Machine-learning estimates, not calculations

crystal & space group & system & functional & remark & result \\
\hline
orthorhombic YF3 & - & Ge in interstitial configuration [+4] & ML-estimated HSE06 & - & migration barrier 2.04 eV \\
diamond cubic Si & Fd-3m & Li_i interstitial beside N at a Si site & ML-HSE06 & - & defect-pair binding energy for N_Si(-1) + Li_i(+1) → N_Si–Li_i(0) 1.23 eV \\
θ-Al2O3 & - & nearest-neighbor pair of Zn at an Al site and As substituting for Al & estimated HSE06 & - & binding energy associated with As_Al(-2) + Zn_Al(-1) → As_Al–Zn_Al(-3) -0.75 eV \\
Y3Al5O12 & Ia-3d & Ta(i)(+2), garnet & ML-r2SCAN & - & activation energy for migration 1.36 eV \\
GaN & - & mobile interstitial Mo, q = 0, wurtzite & ML-estimated r2SCAN & - & activation energy for migration 1.78 eV \\
4H-SiC & - & Be on Si's site next to Bi on C's site & estimated HSE06 & - & reaction energy gain for Be_Si(0) + Bi_C(+1) → Be_Si–Bi_C(+1) 3.13 eV \\
hexagonal BN & - & vacancy of N next to interstitial Cl & ML-HSE06 & - & neutral complex dissociation energy 4.3 eV \\
hafnon, HfSiO4 & - & nearest-neighbor pair of the oxygen vacancy and substitutional carbon on the oxygen sublattice & ML-predicted HSE06 & - & binding energy (positive if they attract) (Fermi level at the conduction band's bottom) -1.33 eV \\
o-HfO2 & Pca21 & Ag_Hf-Hf_i pair & ML-HSE06 & shallow levels aren't counted & (-1/-2) level measured from the valence band maximum 5.18 eV \\
litharge-type SnO & - & C at a site normally held by Sn paired with Na at a site normally held by Sn at nearest-neighbour distance & ML-predicted HSE06 & shallow levels aren't counted & location of ε(+1/-1) above the valence band edge 0.46 eV \\
2H-WSe2 & - & P at a Se site next to substitutional Si on the W sublattice & ML-estimated HSE06 & - & binding energy in the neutral charge state 0.2 eV \\
InGaZnO4 & P2/m & lanthanum substituting for indium next to an extra, interstitial cobalt atom, an ordered alloy & ML-predicted HSE06 & shallow levels aren't counted & transition level above valence band (+2/+1) 1.95 eV \\
zinc-blende InP & - & nearest-neighbour configuration of a single In interstitial and one Mg atom in place of a host In atom & ML-predicted HSE06 & - & charge-conserving binding energy for Mg_In(-1) + In_i(+1) → Mg_In–In_i(0) 0.67 eV \\
alpha-quartz GeO2 & P3121 & nearest-neighbor pair of an extra, interstitial Na atom and substitutional Fe on the Ge sublattice & ML-predicted HSE06 & shallow levels aren't counted & ε(+2/+1) − E_V 0.44 eV \\
Si2N2O & Cmc21 & Cl at a site normally held by O and the S_O substitutional defect on neighbouring sites & estimated HSE06 & - & complex binding energy, Cl_O(+1) + S_O(+1) → Cl_O–S_O(+2) -0.35 eV \\
monoclinic ZrO2 & P21/c & nearest-neighbour pair of the Cd_Zr substitutional defect and Ba on the Zr sublattice & ML-HSE06 & - & binding energy of the -1 complex 1.23 eV \\
bixbyite Sc2O3 & - & substitutional arsenic on the oxygen sublattice next to substitutional zirconium on the scandium sublattice & ML-estimated HSE06 & - & binding energy of the pair in charge state 0 0.67 eV \\
hexagonal La2O3 & - & nearest-neighbour pair of the Fe interstitial and Na occupying one La site & ML-HSE06 & - & binding energy (positive if they attract) (Na_La(-2) + Fe_i(+2) → Na_La–Fe_i(0)) 1.26 eV \\
wurtzite AlN & - & Sb on the Al sublattice and Y substituting for Al side by side & ML-HSE06 & - & energy gain upon Sb_Al(-2) + Y_Al(0) → Sb_Al–Y_Al(-2) 0.55 eV \\
cubic Y2O3 & - & Ga on Y's site next to Mg on Y's site & estimated HSE06 & shallow levels aren't counted & (0/-1) level measured from the valence band maximum 1.21 eV \\
rutile SnO2 & P42/mnm & Al atom occupying a Sn site paired with a Cl interstitial & ML-HSE06 & - & fixed-charge binding energy (q = +2) 1.26 eV \\
bulk 2H-MoS2 & - & Ta_Mo-Be_i pair & ML-predicted HSE06 & - & binding energy when E_F lies at mid-gap 0.97 eV \\
zinc-blende ZnS & F-43m & nearest-neighbour configuration of a single Re atom replacing Zn and Al at a site normally held by Zn & estimated HSE06 & shallow levels aren't counted & +1/0 level relative to the VBM 2.56 eV \\
zinc-blende GaAs & F-43m & Sr at a site normally held by Ga adjacent to substitutional C on the As site & ML-predicted HSE06 & - & Fermi-level-dependent binding energy at the conduction band's bottom 0.03 eV \\
zircon, ZrSiO4 & - & Na interstitial directly beside the S_O substitutional defect & ML-HSE06 & shallow levels aren't counted & transition level above valence band (+1/-1) 5.76 eV \\
diamond-cubic Ge & - & Cl_i-O_i complex & ML-estimated HSE06 & - & association energy for Cl_i(+1) + O_i(0) → Cl_i–O_i(+1) 0.62 eV \\
wurtzite ZnO & P63mc & Nb_Zn-Li_i pair & surrogate HSE06 & - & binding energy (positive if they attract) (Nb_Zn(+1) + Li_i(+1) + e⁻ → Nb_Zn–Li_i(+1)) -0.44 eV \\
zinc-blende ZnTe & - & 0 state of the S_Te–V_Te complex & surrogate r2SCAN & - & rate-limiting migration barrier 1.93 eV \\
rock-salt MgO & - & P atom occupying an O site next to a Na atom at an interstitial site & ML-predicted HSE06 & - & binding energy (attraction positive) for P_O(+1) + Na_i(+1) → P_O–Na_i(+2) -0.12 eV \\
beta-Si3N4 & - & complex of Zn at a Si site and the N vacancy & surrogate HSE06 & - & binding energy (positive if they attract) (Fermi level at the conduction band's bottom) -1.46 eV \\
cuprite Cu2O & - & nearest-neighbor pair of an extra, interstitial cobalt atom and barium at a copper site & surrogate HSE06 & - & binding energy (positive if they attract) (Ba_Cu(+1) + Co_i(0) → Ba_Cu–Co_i(+1)) 0.07 eV \\
rutile TiO2 & - & first-neighbour pair formed by one Cl atom in an interstitial position and Sn on the Ti sublattice & ML-HSE06 & shallow levels aren't counted & CBM-referenced depth of ε(0/-1) 0.58 eV \\